Sc₃Pt₁₂Al (100) [P4/mmm] was studied in ML-r²SCAN, where its O adsorption energy (r2SCAN) equals -0.25 eV.
Na₄RuPd₃Ge₄ (10-1) [Pm] was studied in ML-r²SCAN, where its energy of adsorption of CO (r²SCAN meta-GGA) equals -1.84 eV.
Within an ML model of the study of adsorption in HSE06 (starting from r2SCAN+rVV10's structures), the (010) surface of CsK2VSe3S [Pnma] is found to have a hybrid-DFT (HSE06) adsorption energy for *H of 0.07 eV.
Within an ML model of the study of adsorption in HSE06+D4 (starting from r2SCAN's structures), the (11-1) surface of NbTc9As19Te [Pm] is found to have an O* adsorption energy ΔE_ads (hybrid DFT, HSE06+D4) of -0.04 eV.
The (001) surface of BiAu5S4 [P-1] was studied in ML-RPBE, where its adsorption energy of OH calculated with the RPBE functional equals 0.92 eV.
Ni₂TiTe₂ (0001) [P6₃/mmc] was studied in ML-RPBE, where its E_ads(O) from RPBE equals 2.18 eV.
Within an ML model of the study of adsorption in HSE06 (starting from r2SCAN+rVV10's structures), the (10-14) surface of EuScP2 [R-3m] is found to have an E_ads of CH₃ (HSE06) of 0.65 eV.
Within ML-RPBE, ZrNiSi (101) [Pnma] is found to have an E_ads(H) from RPBE of -0.84 eV.
Within ML-BEEF-vdW, on RPBE's structures, the (001) surface of CsNiPd14AsS2 [P21/m] is found to have an energy of adsorption Ead of hydrogen at the BEEF-vdW level of -0.02 eV.
Zr₅Ni₂Sb₃ (100) [I-42m] was studied in ML-RPBE, where its E_ads(H) from RPBE equals -0.95 eV.
Within an ML model of the study of adsorption in HSE06+D4 (starting from r2SCAN+rVV10's structures), Ca₅Ag₃ (10-12) [P6₃/mcm] is found to have an O* adsorption energy ΔE_ads (hybrid DFT, HSE06+D4) of -2.62 eV.
Within ML-RPBE, the (102) surface of Y4Rh3Au [P4/mmm] is found to have an E_ads(N) from RPBE of -0.78 eV.
Ca₆Au₃N (10-1) [P2₁/c] was studied in ML-r²SCAN, where its F adsorption energy (r2SCAN) equals -3.16 eV.
Within ML-RPBE, Nb₃Si₂ (110) [P4/mbm] is found to have an adsorption energy of OH calculated with the RPBE functional of -1.52 eV.
The (11-21) surface of P2NiO6 [P321] was studied in ML-RPBE, where its E_ads(H) from RPBE equals -0.54 eV.
Within ML-r²SCAN, the (310) surface of Hf5Sc6Ti4Pd18 [F-43m] is found to have a H adsorption energy (r2SCAN) of -0.99 eV.